Ir4Hf3Mg (R-3m) was studied in ML-r2SCAN+rVV10, where its shear modulus G equals 53 GPa. Within ML-r²SCAN, NiCo2Pt6 (C2/m) is found to have a shear modulus G of 88 GPa. Within ML-r²SCAN, Bi10Cu11SbTe23P (R3m) is found to have a shear modulus G of 18.7 GPa. Within ML-r²SCAN, Sc5ON4 (Immm) is found to have a shear modulus G of 165 GPa. Within ML-r²SCAN, K2Si2O5·10H2O (C2) is found to have a shear modulus G of 12.0 GPa. Ru2SeS3 (P21) was studied in ML-r2SCAN+rVV10, where its shear modulus G equals 122 GPa. Within ML-r²SCAN, Pd3Ru2 (P-62m) is found to have a shear modulus G of 84 GPa. MoGd15O16Se3S8Cl (Pm) was studied in ML-r²SCAN, where its shear modulus G equals 39.3 GPa. Within ML-r²SCAN, VBa16Ge16Si15 (R3) is found to have a shear modulus G of 32.3 GPa. Zn8Sn3Pb6Au4 (I4/mmm) was studied in ML-r²SCAN, where its shear modulus G equals 15.4 GPa. Ni8SnHf5 (R-3m) was studied in ML-r²SCAN, where its shear modulus G equals 72 GPa. PtY2Te2 (I-43m) was studied in ML-r2SCAN+rVV10, where its shear modulus G equals 24.8 GPa.